Surrogate-model predictions (not simulated directly).

With ML-HSE06 + SOC, we obtain for the AlP0.875Sb0.125/Si0.34375Ge0.65625 heterojunction, coherently strained to (001)-oriented Si (remark: this method failed a lab check) a ΔEv (AlP0.875Sb0.125 relative to Si0.34375Ge0.65625) of -0.91 eV.